Machine-learning estimates, not calculations

* Nb4N5(001) on a ThGe(100) substrate: ML-r2SCAN+rVV10 work of separation per unit area 1.55 J/m²
* Fm-3m SrTe(100) on Fm-3m NaI(110): ML-r2SCAN+rVV10 work of separation per unit area 0.3 J/m²
* CaAgP(10-10) on a cubic GeTe(111) substrate: ML-r2SCAN+rVV10 work of separation per unit area 1.39 J/m²
* P6/mmm YSi2(10-11) on P-3m1 MgI2(0001): ML-r2SCAN+rVV10 (remark: this method failed a lab check: work of separation) work of separation per unit area 0.23 J/m²
* cubic CuI(100) on an InP(110) substrate: ML-r2SCAN+rVV10 work of separation per unit area 0.48 J/m²
* FeNi(101) on a DyH2(111) substrate: ML-r2SCAN+rVV10 work of separation per unit area 2.31 J/m²
* Si(111) on a LiH(100) substrate: ML-r2SCAN+rVV10 work of separation per unit area 0.89 J/m²
* Pm-3m NdCd(100) on C2221 BaNb2O6(021): ML-r2SCAN+rVV10 (remark: this method failed a lab check: work of separation) work of separation per unit area 1.79 J/m²
* Fd-3m Ti2C(110) on Fm-3m Th(110): ML-r2SCAN+rVV10 work of separation per unit area 3.25 J/m²
* SrTl(110) on a FeSe2(010) substrate: ML-r2SCAN+rVV10 (remark: this method failed a lab check: work of separation) work of separation per unit area 1.34 J/m²
* film of Ca(111) on C49-type TiSi2(001): ML-r2SCAN+rVV10 (remark: this method has passed no lab check, and failed one on pairs that react) interface separation energy 1.86 J/m²
* Ta2Ni(101) on a V3Sn(100) substrate: ML-r2SCAN+rVV10 work of separation per unit area 4.81 J/m²
* LiTl(110) on a Sb2Te3(0001) substrate: ML-r2SCAN+rVV10 (remark: this method failed a lab check: work of separation) work of separation per unit area 0.66 J/m²
* TbN(100) on a Gd3GaO6(110) substrate: ML-r2SCAN+rVV10 work of separation per unit area 1.16 J/m²
* FePt(001) on a Zr9S2(001) substrate: ML-r2SCAN+rVV10 work of separation per unit area 4.53 J/m²
* film of AgMg(110) on TaC(110): ML-r2SCAN+rVV10 (remark: this method has passed no lab check, and failed one on pairs that react) interface separation energy 2.82 J/m²
* I4/mmm In(110) on P63/mmc K3Bi(0001): ML-r2SCAN+rVV10 (remark: this method failed a lab check: work of separation) work of separation per unit area 0.76 J/m²
* I4/m Nb4N5(100) on Pm-3n W(111): ML-r2SCAN+rVV10 work of separation per unit area 4.32 J/m²
* Fd-3m MgAl2O4(110) on R-3m RbDyO2(10-11): ML-r2SCAN+rVV10 work of separation per unit area 1.41 J/m²
* NbGe2(10-10) on a RbAlF4(001) substrate: ML-r2SCAN+rVV10 (remark: this method failed a lab check: work of separation) work of separation per unit area 0.19 J/m²
* MnIr(112) on a MgF2(110) substrate: ML-r2SCAN+rVV10 (remark: this method failed a lab check: work of separation) work of separation per unit area 0.73 J/m²
* film of Cu3Au(111) on Y2Si2O7(110): ML-r2SCAN+rVV10 (remark: this method failed a lab check: a work of adhesion's change between two substrates) interface separation energy 0.94 J/m²
* P6/mmm MgB2(10-10) on C2/c Y2GeO5(20-1): ML-r2SCAN+rVV10 (remark: this method failed a lab check: work of separation) work of separation per unit area 2.4 J/m²
* Ar(110) on a BP(110) substrate: ML-r2SCAN+rVV10 work of separation per unit area 0.14 J/m²